Learned estimates of DFT results for known or invented materials (not simulated directly)

| crystal | symmetry | system | theory | remark | result |
|---|---|---|---|---|---|
| Bi$_{3}$Nb gate electrode on a-Al$_{2}$O$_{3}$ | - | - | ML-DFT (r2SCAN) | a learned potential made the glass; this method failed a lab check | WF_eff 4.39 eV |
| Co(0001) bonded to Al$_{2}$SiO$_{5}$(101) | - | - | ML-r²SCAN+rVV10 with HSE06 band edges | - | n-SBH 2.93 eV |
| Ba$_{3}$SrZn$_{2}$W$_{2}$O$_{12}$ | R3m, #160 | hydrogen at an interstitial site | ML-hybrid DFT (HSE06) | further charges may be stable | (0/1−) level relative to the valence band maximum 4.18 eV |
| film of Pt(110) on rhombohedral GeTe(11$\bar{2}$0) | - | - | ML-r²SCAN+rVV10 with HSE06 band edges | this method failed a lab check | n-SBH 0.67 eV |
| NaSmS2 | R-3m | - | ML-DFT (r2SCAN) | without LO-TO splitting | top zone-centre optical mode 269 cm⁻¹ |
| Nb$_{2}$Ni$_{9}$Al | P4/mmm, #123 | - | ML-DFT (r2SCAN) | - | E$_{form}$ -0.29 eV atom⁻¹ |
| ErBi/AlGaAs$_{2}$(001) contact | - | - | ML-r²SCAN with HSE06 band edges | this method failed a lab check; 4f levels left out | n-SBH 0.83 eV |
| Co$_{3}$Ru gate electrode on a-ZrO$_{2}$ | - | - | ML-DFT (r2SCAN) | a learned potential made the glass | ideal work of separation with unrelaxed surfaces 2.03 J/m² |
| Sc$_{6}$ZrN$_{7}$ | C2/m, #12 | - | ML-DFT (r2SCAN) | - | unscreened plasma frequency 4.00 eV |
| C$_{10}$H$_{18}$N$_{2}$O$_{6}$ | P2$_{1}$, #4 | - | ML-r²SCAN+rVV10 | - | electron band mass 5.9 m0 |
| amorphous Ni70Ti19Nb7Zr4 | - | - | ML-DFT (r2SCAN) | a learned potential made the glass | material density 8.02 g/cm³ |
| SrZr5O11 | P21/c | (001) surface | ML-DFT (r2SCAN) | - | E$_{vac}$ − E$_{VBM}$ 6.49 eV |
| Na dissolved in Pd at 900 K | - | - | ML-DFT (r2SCAN) | - | grain-boundary segregation free energy ΔG$_{seg}$ -0.20 eV |
| NiAs | Pnma | As and Ni on each other's sites, charge: 0 | ML-DFT (r2SCAN) | - | E$_{f}$ (close antisite pair) 3.21 eV |
| non-crystalline Sn$_{21.2}$Zn$_{10.2}$Ga$_{4.9}$In$_{1.5}$O$_{62.2}$ | - | - | ML-r²SCAN+rVV10 | a learned potential made the glass | tensile modulus 121 GPa |
| Sb(0001) bonded to Ti$_{2}$N(111) | - | - | ML-r²SCAN+rVV10 | this method failed a lab check | interfacial cleavage energy 1.31 J/m² |